Estimated by a model fitted to DFT

{"formula": "diamond cubic Si", "sg": "Fd-3m", "case": "interstitial Cl next to interstitial Cu", "xc": "ML-DFT-HSE06", "binding energy (positive if they attract) (Fermi level at mid-gap) [eV]": 0.05}
{"formula": "wurtzite AlN", "sg": "P63mc", "case": "Ga on N's site next to Li on Al's site", "xc": "surrogate DFT-HSE06", "binding energy (positive if they attract) (Ga_N(+3) + Li_Al(0) → Ga_N–Li_Al(+3)) [eV]": 5.72}
{"formula": "4H-carborundum", "case": "Sn_Si-Be_Si complex", "xc": "ML-DFT-HSE06", "binding energy (positive if they attract) (Be_Si(0) + Sn_Si(0) → Be_Si–Sn_Si(0)) [eV]": 0.22}
{"formula": "alpha-quartz silicon dioxide", "case": "H_i-Sr_Si complex", "xc": "ML-estimated DFT-HSE06", "binding energy (positive if they attract) (Sr_Si(0) + H_i(+1) → Sr_Si–H_i(+1)) [eV]": 2.14}
{"formula": "baddeleyite-type hafnium dioxide", "case": "Fe_i-F_i complex", "xc": "surrogate DFT-HSE06", "binding energy (positive if they attract) (F_i(-1) + Fe_i(+2) → F_i–Fe_i(+1)) [eV]": 0.92}
{"formula": "ordered Hf0.5Zr0.5O2", "sg": "Pc, No. 7", "case": "Si_Hf-Cu_Zr complex, ordered alloy structure", "xc": "ML-predicted DFT-HSE06", "binding energy (positive if they attract) (Cu_Zr(-1) + Si_Hf(+1) → Cu_Zr–Si_Hf(0)) [eV]": 1.03}
{"formula": "wurtzite GaN", "sg": "P63mc", "case": "Hf on Ga's site next to S on N's site", "xc": "surrogate DFT-HSE06", "binding energy (positive if they attract) (Hf_Ga(+1) + S_N(+1) → Hf_Ga–S_N(+2)) [eV]": -0.75}